Estimates, from a fitted model

# ML-estimated atomic volume Ω [Å³]; ML-estimated Young's modulus [GPa]; ML-estimated shear modulus [GPa]; ML-estimated Debye θ [K]; ML-estimated bulk modulus K [GPa]
Hf6AgH8IN2: 11.67 142 57 320 111
Pnma Sr0.05Ca0.95SnO3: 12.36 214 90 560 166
RbSiMnCl7: 27.0 18.8 7.5 190 15.3
FeAg4GeO4F3: 13.59 52 19 230 87
Na4ZnC6O6N6: 13.81 30.1 12 300 22.8
Al2O4Rh: 9.78 260 100 660 221
CaH12C4N2Cl4F4: 12.40 13.9 5.6 240 11.6
CaF12Mg3Rb4: 14.69 89 37 420 62
Nd2SeO5: 15.20 104 40 330 93
C4H2O3N2Cl2: 13.10 15.1 6.0 240 10.4
CdSmLiS3: 22.1 64 25 270 53
Ni3TlS3: 17.30 57 22 220 53
CaSi(BO3)2: 9.67 200 80 750 140
ZnBH14C6O2F4: 9.15 17.2 6.8 300 13.9
H4Sr6SBr3F: 22.4 56 23 260 38.0
LiAg4BC4O10: 12.18 44.2 17 280 47.4